Crystal, Space group, Case, Theory, Remark, Result
monoclinic MgCd4O5, No. 6, -, "ML-r2SCAN, averaged at 300 K, over all directions", -, direction-averaged hole mass 1.97 m_0
GaIn3O6, P-1, -, ML-r2SCAN+rVV10, -, heat of formation -1.94 eV atom⁻¹
tetragonal Ir2TiIn, No. 139, -, ML-r2SCAN, -, bulk modulus B_0 230 GPa
CaHf9GaAs7, P4/mmm, (103) surface, "ML-BEEF-vdW, on RPBE's structures", -, CH3 adsorption energy (BEEF-vdW) 0.12 eV
orthorhombic BaSrCdSbP, No. 36, -, ML-HSE06, -, predicted VBM–CBM gap 1.04 eV
rhombohedral TlCd(NO2)3, No. 146, F on the O site, ML-r2SCAN with HSE06 band edges, further charges may be stable, (+/0) charge transition level above the VBM 0.99 eV
trigonal Sc3Bi2Te, No. 164, (10-11)-oriented surface, ML-r2SCAN, -, γ_surf 0.66 J/m2
amorphous Ta64Y29Sr7 oxynitride with 23% N, -, -, ML-HSE06, a learned potential made the glass, predicted band gap including tail states 3.73 eV